GaP0.0625As0.9375/GaAs interface grown on GaAs0.875Sb0.125(001) / ML-HSE06+SOC (remark: this method failed a lab check) / hole barrier from the first layer into the second: -0.01 eV
amorphous Zn64Sb26Al10 oxide / ML-r²SCAN (remark: a learned potential made the glass) / static dielectric constant: 13.5
amorphous Hf0.7Ta0.3O1.31N0.56 on Si / ML-r2SCAN with hybrid band edges (remark: a learned potential made the glass; this method failed a lab check) / electron barrier: 0.60 eV
SrPbLa2Ga2O8 (P21), (10-1) surface / ML-r²SCAN / surface energy: 0.95 J/m2
Ta3Zr6B9N4 (P-6m2), (0001) surface plane / an ML model of the study of adsorption in HSE06+D4 (starting from r2SCAN's structures) / adsorption energy of H by HSE06+D4: -1.49 eV
AlMg2AgTe4 (I-42m), vanadium-for-magnesium substitution, Δμ at the growth limit of lowest defect ΔHf / ML-r2SCAN+rVV10 with HSE06 band edges (remark: further charges may be stable) / formation energy with Fermi level in mid gap: 1.14 eV
a-Zr24.4Mg7.8P3.2O64.6 / ML-r2SCAN+rVV10 (remark: a learned potential made the glass) / formation energy: -3.44 eV/atom
BiFeF4 (P4/nnc) / ML-HSE / predicted band gap: 2.17 eV
InGaDy (P63/mmc), (10-12) surface plane / ML-r²SCAN / work function: 3.93 eV
LaPb3/AlGaN2(0001) metal-semiconductor junction / ML-r²SCAN / interface energy: 0.79 J/m²
amorphous Hf72Al20Sb4Na4 oxide / ML-r2SCAN+rVV10 (remark: a learned potential made the glass) / formation energy: -3.52 eV/atom
GaIn3Al12Si2Sb13As3 (I-4) / ML-r2SCAN+rVV10 / hole mass: 0.46 m_e
ZnSc4MoAs6O24 (Imm2), (100) surface plane / ML-r²SCAN / ionization energy: 6.33 eV
amorphous titanium-arsenic-sulfur (5 at.% Ti, 36 at.% As and 59 at.% S) / ML-r2SCAN+rVV10 (remark: a learned potential made the glass) / density: 3.10 g/cm³
Pb2BF7 (P-1) / ML-r2SCAN+rVV10 / predicted band gap: 5.50 eV
LaN(100) [Fm-3m] covered by ZnTe(110) [F-43m] / ML-r2SCAN+rVV10 with HSE06 band edges / valence offset (film less substrate): -0.04 eV
amorphous Ti72Si24Al4 oxide / ML-r2SCAN+rVV10 (remark: a learned potential made the glass) / density: 3.39 g/cm³
YBa3Sb3 (C2/c) / ML-r2SCAN and r2SCAN+rVV10 / static permittivity: 21.1
C14H13N3 (P-1), (023) surface plane / ML-r2SCAN+rVV10 / ionization energy: 5.12 eV
MgLiSe (C2/m) / ML-r²SCAN / bulk modulus: 27.1 GPa
a-Si25Al10.4B3.1O44.3N17.2 / ML-r2SCAN+rVV10 (remark: a learned potential made the glass) / Young's modulus: 121 GPa
FeCoPd6 (P4/mmm) / ML-r²SCAN / predicted band gap: 0.00 eV
AgTaO3/Ba0.5Ca0.5Zr0.75Ge0.25O3 on Ba0.5Sr0.5Zr0.75Hf0.25O3(001) / an ML model of a dielectric-dependent hybrid+SOC (remark: this method failed a lab check) / electron barrier from the first layer into the second: 1.64 eV
NbAu2/GaP(110) metal-semiconductor junction / ML-r²SCAN / interface energy: 1.16 J/m²